Task: estimate the ML-HSE06 + spin-orbit coupling result for In0.75Ga0.25As0.4375P0.5625/Al0.625Ga0.375Sb on InP(001) (remark: this method failed a lab check).
Answer: hole barrier from the first layer into the second -0.81 eV

Task: estimate the ML-HSE06 + spin-orbit coupling result for the GaSb/InAs0.8125P0.1875 heterojunction, (001) orientation, at the in-plane lattice constant of GaSb (remark: this method failed a lab check).
Answer: hole barrier from the first layer into the second 0.60 eV

Q: What does ML-HSE06 + spin-orbit coupling give for the CdTe/GaAs0.3125Sb0.6875 heterojunction, (110) orientation, at the in-plane lattice constant of InAs (remark: this method failed a lab check)?
A: The hole barrier from the first layer into the second is -0.39 eV.

Q: What does ML-HSE06 + spin-orbit coupling give for the In0.1875Ga0.8125Sb/In0.5Al0.5As0.75Sb0.25 heterojunction, (001) orientation, at the in-plane lattice constant of GaSb (remark: this method failed a lab check)?
A: The hole barrier from the first layer into the second is 0.62 eV.

Task: estimate the ML-HSE06 + spin-orbit coupling result for In0.375Ga0.625P/Zn0.1875Cd0.3125Mg0.5S on Ge(110) (remark: this method failed a lab check).
Answer: hole barrier from the first layer into the second 1.54 eV

Task: estimate the ML-HSE06 + spin-orbit coupling result for In0.25Ga0.75Sb/In0.75Al0.25As0.5Sb0.5 on In0.25Al0.75As(001) (remark: this method failed a lab check).
Answer: hole barrier from the first layer into the second 0.45 eV

Task: estimate the ML-HSE06 + spin-orbit coupling result for the AlAs0.3125Sb0.6875/Al0.0625Ga0.9375Sb heterojunction, (001) orientation, at the in-plane lattice constant of InP (remark: this method failed a lab check).
Answer: hole barrier from the first layer into the second -0.69 eV

Q: What does ML-HSE06 + spin-orbit coupling give for the InAs/In0.5Al0.5As0.75P0.25 heterojunction, (001) orientation, at the in-plane lattice constant of InP (remark: this method failed a lab check)?
A: The hole barrier from the first layer into the second is 0.47 eV.

Q: What does ML-HSE06 + spin-orbit coupling give for In0.75Al0.25As/InP on GaAs(001) (remark: this method failed a lab check)?
A: The hole barrier from the first layer into the second is 0.44 eV.

Q: What does ML-HSE06 + spin-orbit coupling give for the Si0.8125Ge0.1875/Zn0.0625Cd0.625Mg0.3125S heterojunction, (110) orientation, at the in-plane lattice constant of InP (remark: this method failed a lab check)?
A: The hole barrier from the first layer into the second is 1.80 eV.

Q: What does ML-HSE06 + spin-orbit coupling give for the Al0.875Ga0.125As/Al0.8125Ga0.1875As heterojunction, (001) orientation, at the in-plane lattice constant of GaP0.625Sb0.375 (remark: this method failed a lab check)?
A: The hole barrier from the first layer into the second is -0.04 eV.

Task: estimate the ML-HSE06 + spin-orbit coupling result for the In0.75Ga0.25As/Al0.875Ga0.125As heterojunction, (001) orientation, at the in-plane lattice constant of GaAs (remark: this method failed a lab check).
Answer: hole barrier from the first layer into the second 0.74 eV

Q: What does ML-HSE06 + spin-orbit coupling give for AlAs/Al0.75Ga0.25Sb on GaAs(001) (remark: this method failed a lab check)?
A: The hole barrier from the first layer into the second is -1.43 eV.

Q: What does ML-HSE06 + spin-orbit coupling give for GaP/GaAs on GaP(001) (remark: this method failed a lab check)?
A: The hole barrier from the first layer into the second is -0.72 eV.

Task: estimate the ML-HSE06 + spin-orbit coupling result for the In0.8125Al0.1875Sb/In0.1875Al0.8125Sb heterojunction, (001) orientation, at the in-plane lattice constant of GaSb (remark: this method failed a lab check).
Answer: hole barrier from the first layer into the second 0.45 eV

Task: estimate the ML-HSE06 + spin-orbit coupling result for the Ge/InAs0.375P0.625 heterojunction, (001) orientation, at the in-plane lattice constant of Si0.25Ge0.75 (remark: this method failed a lab check).
Answer: hole barrier from the first layer into the second 0.54 eV

Q: What does ML-HSE06 + spin-orbit coupling give for the In0.1875Al0.8125As/In0.1875Ga0.8125As0.25Sb0.75 heterojunction, (001) orientation, at the in-plane lattice constant of GaSb (remark: this method failed a lab check)?
A: The hole barrier from the first layer into the second is -0.68 eV.

Q: What does ML-HSE06 + spin-orbit coupling give for the Si0.9375Sn0.0625/Si0.6875Ge0.3125 heterojunction, (001) orientation, at the in-plane lattice constant of Ge (remark: this method failed a lab check)?
A: The hole barrier from the first layer into the second is -0.08 eV.

Q: What does ML-HSE06 + spin-orbit coupling give for the In0.8125Ga0.1875As/GaAs heterojunction, (001) orientation, at the in-plane lattice constant of InP (remark: this method failed a lab check)?
A: The hole barrier from the first layer into the second is -0.07 eV.

Task: estimate the ML-HSE06 + spin-orbit coupling result for InAs0.1875P0.8125/Al0.25Ga0.75As0.625Sb0.375 on InP(110) (remark: this method failed a lab check).
Answer: hole barrier from the first layer into the second -0.55 eV

Task: estimate the ML-HSE06 + spin-orbit coupling result for the InAs/In0.0625Al0.9375As heterojunction, (001) orientation, at the in-plane lattice constant of In0.125Al0.875As (remark: this method failed a lab check).
Answer: hole barrier from the first layer into the second 0.77 eV

Task: estimate the ML-HSE06 + spin-orbit coupling result for GaSb/In0.75Ga0.25As0.4375Sb0.5625 on In0.5Al0.5As0.625Sb0.375(001) (remark: this method failed a lab check).
Answer: hole barrier from the first layer into the second 0.11 eV

Task: estimate the ML-HSE06 + spin-orbit coupling result for the CdS0.375Se0.5625Te0.0625/Hg0.625Zn0.375Te heterojunction, (001) orientation, at the in-plane lattice constant of ZnTe (remark: this method failed a lab check).
Answer: hole barrier from the first layer into the second -1.16 eV

Q: What does ML-HSE06 + spin-orbit coupling give for the Si0.125Ge0.875/Si0.84375Ge0.15625 heterojunction, (110) orientation, at the in-plane lattice constant of GaAs (remark: this method failed a lab check)?
A: The hole barrier from the first layer into the second is 0.43 eV.